Estimates from a network trained on simulations for possibly hypothetical materials:

ML-r2SCAN+rVV10 run on two-layer CoTeO3 slab (remark: this method failed a lab check) finished: work of separation = 0.465 J/m²
ML-r2SCAN+rVV10 run on trigonal SrMgCrI [No. 164], neutral V_I, I-rich regime finished: formation energy = 2.80 eV
ML-r2SCAN+U run on rhombohedral Cr3VO6 [No. 155] finished: mean electron effective mass = 7.9 m_e
ML-r²SCAN run on triclinic Ba2CrN3(211) slab [No. 2], from the bulk band edges finished: ionization energy = 2.33 eV
ML-r2SCAN with HSE06 band edges run on monoclinic MgYF5 [No. 15], Li_Mg (remark: further charges may be stable) finished: transition level above valence band (0/-1) = 2.68 eV
ML-r2SCAN with hybrid band edges run on 4H-SiC–Sr0.6Ho0.4O1.2 interface (remark: a learned potential made the glass; this method failed a lab check; 4f levels left out) finished: electron barrier = -0.48 eV
ML-r2SCAN+rVV10 run on non-crystalline Ge20Se76Te4 (remark: a learned potential made the glass) finished: Young's modulus = 13.1 GPa
ML-r2SCAN with HSE06 band edges run on Ta2Ni on a Si(001) substrate (remark: this method failed a lab check) finished: electron barrier = 0.47 eV